Machine-learning estimates (not first-principles results)

Calculations on paired Ag-on-Ti and Ti-on-Ag antisites in orthorhombic Ti-Ag compound TiAg2 (Fddd, No. 70) (charge: 0) with ML-DFT-r2SCAN yield an energy cost of swapping two nearby atoms of 0.86 eV.
With ML-r2SCAN+U, we obtain for paired Mg-on-Mo and Mo-on-Mg antisites in majindeite (Mg2Mo3O8) (charge: 0) an energy cost of swapping two nearby atoms of 0.91 eV.
Calculations on paired Cu-on-Cr and Cr-on-Cu antisites in orthorhombic copper chromium oxide Cu3Cr2O9 (Pnma, No. 62) (charge: 0) with ML-DFT-r2SCAN yield an energy cost of swapping two nearby atoms of 3.11 eV.
With ML-DFT-r2SCAN, we obtain for paired Cd-on-Al and Al-on-Cd antisites in orthorhombic cadmium aluminum oxide Cd2Al2O5 (Ima2, No. 46) (charge: 0) an energy cost of swapping two nearby atoms of 1.59 eV.
With ML-DFT-r2SCAN, we obtain for Th and Ti on each other's sites in ThTi5N5 (C2/m) (charge: 0) an energy cost of swapping two nearby atoms of 2.57 eV.
With ML-DFT-r2SCAN, we obtain for Rh and Fe on each other's sites in Fe7Rh (Immm) (charge: 0) an energy cost of swapping two nearby atoms of -0.13 eV.
With ML-DFT-r2SCAN, we obtain for H and Mg on each other's sites in MgCl2·4H2O (Pbcn) (charge: 0) an energy cost of swapping two nearby atoms of 1.73 eV.
With ML-DFT-r2SCAN, we obtain for paired Co-on-U and U-on-Co antisites in orthorhombic cobalt uranium nitride CoUN3 (Pnma, No. 62) (charge: 0) an energy cost of swapping two nearby atoms of 4.47 eV.
Calculations on Ta and Lu on each other's sites in Lu6TaO12 (R-3) (charge: 0) with ML-DFT-r2SCAN yield an energy cost of swapping two nearby atoms of 0.85 eV.
Calculations on paired As-on-Cr and Cr-on-As antisites in triclinic chromic arsenate (P-1, No. 2) (charge: 0) with ML-r2SCAN+U yield an energy cost of swapping two nearby atoms of 2.77 eV.
Calculations on paired Sr-on-Ti and Ti-on-Sr antisites in orthorhombic strontium titanium oxide Sr3Ti2O7 (Cmc2_1, No. 36) (charge: 0) with ML-DFT-r2SCAN yield an energy cost of swapping two nearby atoms of 4.27 eV.
Calculations on paired Li-on-Rh and Rh-on-Li antisites in cubic lithium rhodium telluride Li3RhTe (Pm-3m, No. 221) (charge: 0) with ML-DFT-r2SCAN yield an energy cost of swapping two nearby atoms of 0.92 eV.